Estimates, from a fitted model

# ML-estimated fundamental gap [electron-volts]; ML-estimated Debye temperature Θ_D [K]; ML-estimated thermal conductivity [W/(m K)]
K2Ba2O3 = 3.4 248 1.3
Os0.85Ru0.15O2 = 0.62 462 27
LaHO2 (Pnma) = 5.4 346 3.6
Tm6MgGe7O24 = 5.4 452 3.4
Cr0.3Ga1.7Se3 = 1.9 230 1.5
Zr3Tl14S12Se = 1.5 142 0.45
NbO(VO4) (P4/n) = 2.3 432 3.9
LiSr2GaS4 = 3.5 309 2.0
Ge0.2Te0.37Pb0.8Se0.63 = 0.33 173 0.61